Formula  Space group  Case  Functional  Result
K3H5P4O14  C2/c  -  ML-DFT-r2SCAN  effective hole mass 22.7 mₑ
Na3Ca2NpTe6  Pmm2  -  ML-r²SCAN+rVV10  effective hole mass 2.00 mₑ
Ba2Ga2Hf4O13  C2/m  -  ML-r²SCAN+U  effective hole mass 5.3 mₑ
FeBeGe  I4mm  carriers: holes  ML-HSE06 with spin-orbit coupling where it matters, averaged at 300 K, over all directions  direction-averaged hole mass from HSE06 0.68 mₑ
TeH9C10  Cc  -  ML-r²SCAN+rVV10  effective hole mass 4.3 mₑ
Sc11B6Sb3S21  R-3  -  ML-r²SCAN+rVV10  effective hole mass 2.21 mₑ
C12H14CuN4O5  C2  -  ML-r²SCAN+rVV10  effective hole mass 17.9 mₑ
RbCeO(PO4)  C2/c  -  ML-DFT-r2SCAN  effective hole mass 3.3 mₑ